Estimates, from a fitted model

Columns: ML-estimated energy gap [eV]; ML-estimated Debye characteristic temperature [kelvin]; ML-estimated melting point [K]; ML-estimated shear modulus [GPa]
Cs0.8Rb0.2NbSe2O7 = 4.0, 272, 1100, 22.3
Cu3(P2O7)2 = 2.7, 436, 1100, 35.0
WS0.8Se1.2 = 1.8, 239, 1600, 39.0
CdSb6Se8I4 (No. 2) = 1.5, 147, 770, 11.7
LiZnPSe4 = 2.4, 221, 930, 15.2
AgCu3TiTe4 (No. 215) = 1.0, 210, 1100, 21.7
TlSrCl3 = 4.4, 169, 800, 11.1
Cs2InCuS4 = 2.1, 177, 990, 11.0
Al2CdGa2S7 = 3.7, 302, 1300, 22.6
Rb1.9Cs0.1PtI6 = 1.3, 109, 750, 6.2
NaAlSe2O8 = 5.1, 390, 900, 30.2
Ag5S4P = 1.9, 164, 1000, 11.6
BiNb2O8Tb = 3.4, 371, 1700, 54
RbPbCl3 = 3.2, 150, 730, 8.7
KYSe2 = 3.3, 256, 1700, 24.9
praseodymium orthotantalate = 4.4, 404, 2100, 71
Cs2BaGe3Te8 = 1.1, 125, 880, 7.7
Zn1.007Te0.756O0.189Sb0.049 = 1.3, 229, 1300, 23.5
CeSmO3 = 2.6, 369, 2500, 59
SiWSe4 = 1.2, 211, 1300, 22.6
SbAs0.8P0.2O5 = 3.9, 422, 1300, 46.1
Ga0.05In0.95N = 1.0, 393, 1600, 60
Gd2Li2P2Se9 (No. 62) = 2.0, 209, 1100, 16.5
BGeNaO4 = 5.4, 528, 1400, 45.7
CdRu2CoS5 (No. 140) = 0.53, 297, 1300, 37.3
Na2Hg3Si2O8 = 3.3, 269, 1100, 27.3
Na0.4Ag1.6CuSbS3 = 1.6, 194, 800, 14.7
Ba3Cu3P4O12F8 = 3.3, 361, 1200, 30.6
Ca3GaAs3 = 1.1, 304, 1600, 30.7
Ba3Sn0.1Bi2.9Se8 = 0.9, 181, 1300, 20.8
EuCoMo2O7 = 1.7, 339, 1400, 36.2
Ir0.6298Al0.0402Te2 = 0.30, 220, 1400, 44.9